Learned estimates of DFT results for materials that may not exist (not simulated directly).

## ScTiIr$_2$Zn (I$\bar{4}$m2, No. 119)
ML-DFT (r2SCAN) results
predicted energy band gap: 0.00 eV

## Ti4NbC4 (I4/m)
ML-DFT (r2SCAN) results
predicted energy band gap: 0.00 eV

## Ag$_2$SnSe$_3$ (Cmc2$_1$, No. 36)
ML-r²SCAN and r²SCAN+rVV10 results
static relative permittivity: 13.0

## a-Si-Nb-Al-O (cation ratio Si:Nb:Al = 47:35:18)
ML-DFT (r2SCAN) results
remark: a learned potential made the glass
static relative permittivity: 7.7

## ZrCaTe (P4/nmm), (100) surface
ML-DFT (r2SCAN) results
vacuum work function: 3.11 eV

## interface of Ga$_{0.375}$In$_{0.625}$As with GaP$_{0.1875}$As$_{0.8125}$, strained to GaAs (001)
ML-HSE06 with spin–orbit coupling results
remark: this method failed a lab check
E$_c$(GaAs$_{0.8125}$P$_{0.1875}$) - E$_c$(In$_{0.625}$Ga$_{0.375}$As): 0.57 eV

## CNCl (C2)
ML-r²SCAN+rVV10 results
CBM effective mass: 3.3 m_e

## InCu2F4 (C2/c), Cu and In on each other's sites, charge: 0
ML-DFT (r2SCAN) results
formation energy of a close antisite pair: 0.84 eV

## MnCo$_2$Te$_3$ (100) (Imm2, No. 44), from the bulk band edges
ML-DFT (r2SCAN) results
E$_{vac}$ − E$_{VBM}$: 5.19 eV

## Ta$_2$SbBi$_6$ (Cm, No. 8)
ML-r²SCAN+D4 results
shear modulus: 23.9 GPa

## C$_3$H$_5$N$_3$O$_4$S (P$\bar{1}$, No. 2), point defect $\mathrm{Mg_{H}}$
ML-r²SCAN with HSE06 band edges results
remark: further charges may be stable
acceptor ionization energy (0/-1): 3.10 eV

## amorphous Ge23Si16As11Se50
ML-r²SCAN+D3 results
remark: a learned potential made the glass
formation energy: -0.18 eV/atom